These calculated values have been blurred a little, so none is exact.

Evaluating the Schottky barrier Φ$_n$ for P21/m Ta2Se3(10-1) on Immm RbO(001) (remark: this method failed a lab check: a barrier's change between two metals on one substrate) with approximate r2SCAN+rVV10 with HSE06 band edges gives about 2.7 eV.
According to approximate r2SCAN with HSE06 band edges, the Schottky barrier Φ$_n$ for the AlSb(001)–MoNi$_4$ interface (remark: this method failed its lab check) equals about 1.44 eV.
For the Schottky barrier Φ$_n$ for the Si(100)–ScGa interface (remark: this method failed its lab check), the approximate r2SCAN with HSE06 band edges value is 0.0 eV.
The short answer is that the approximate r2SCAN with HSE06 band edges Schottky barrier Φ$_n$ for VSi2 on Si(001), with segregated Se (remark: this method failed its lab check) is about 0.3 eV.
Next is the SiGe(110)–TaMoN interface (remark: this method failed its lab check), where approximate r2SCAN with HSE06 band edges puts the Schottky barrier Φ$_n$ at about 0.9 eV.
Within the approximate r2SCAN with HSE06 band edges approximation, the Schottky barrier Φ$_n$ for the AlN(0001)–ZrRh$_3$ interface (remark: this method failed its lab check) takes the value 3.25 eV.
At the approximate r2SCAN with HSE06 band edges level, the Schottky barrier Φ$_n$ for Pd2B on InGaAs2(001) (remark: this method failed its lab check) is -0.1 eV.
For reference, the approximate r2SCAN+rVV10 with HSE06 band edges Schottky barrier Φ$_n$ for hexagonal WC(10$\bar{1}$0) on a cubic IrAs$_3$(100) substrate (remark: this method failed a lab check: a barrier's change between two metals on one substrate) is 0.97 eV.
In the case of the GaN(10$\bar{1}$0)–ZrCr$_2$ interface (remark: this method failed its lab check), the Schottky barrier Φ$_n$ from approximate r2SCAN with HSE06 band edges is about 1.1 eV.
Within the approximate r2SCAN+rVV10 with HSE06 band edges approximation, the Schottky barrier Φ$_n$ for Cmcm TiSi2(010) on I-42d CuAlTe2(110) (remark: this method failed a lab check: a barrier's change between two metals on one substrate) takes the value about 1.1 eV.
Q: What is the approximate r2SCAN+rVV10 with HSE06 band edges Schottky barrier Φ$_n$ for cubic FeNi$_3$(110) on a rhombohedral CaMgC$_2$O$_6$(10$\bar{1}$1) substrate (remark: this method failed a lab check: a barrier's change between two metals on one substrate)? A: about 2.71 eV.
When the GaSb(110)–Sb interface (remark: this method failed a lab check: a barrier's change between two contacts on one III–V crystal; this method failed a lab check: a barrier's change between two nitrides or other such compounds on Si or Ge) is treated with approximate r2SCAN with HSE06 band edges, the Schottky barrier Φ$_n$ is -0.13 eV.
For the Schottky barrier Φ$_n$ for an Al(001)/bixbyite-type In$_2$O$_3$(110) stack, the approximate r2SCAN+rVV10 with HSE06 band edges value is -0.51 eV.
Property: Schottky barrier Φ$_n$; system: hexagonal Mg(10$\bar{1}$0) on a trigonal SrMg$_2$As$_2$(10$\bar{1}$1) substrate (remark: this method failed a lab check: a barrier's change between two metals on one substrate); approximate r2SCAN+rVV10 with HSE06 band edges value: 0.90 eV.
When the InAlAs$_2$(001)–Ti$_5$Sn$_3$ interface (remark: this method failed its lab check) is treated with approximate r2SCAN with HSE06 band edges, the Schottky barrier Φ$_n$ is 0.4 eV.
For amorphous Ti0.9Mg0.1O1.9 on InP (remark: a learned potential made the glass; this method failed its lab check), the ΔE$_c$ (insulator minus the semiconductor) expected from approximate r2SCAN with hybrid band edges is about 1.01 eV.
Within approximate r2SCAN+rVV10 with HSE06 band edges, the Schottky barrier Φ$_n$ for ML ZrS$_3$ supported on Zn(10$\bar{1}$0) (remark: this method failed a lab check: a barrier's change between two contacts, against spectra) comes to about -0.3 eV.
System: cubic ZrW$_2$(100) on a cubic CdO(100) substrate (remark: this method failed a lab check: a barrier's change between two metals on one substrate); functional: approximate r2SCAN+rVV10 with HSE06 band edges; Schottky barrier Φ$_n$: -0.85 eV.
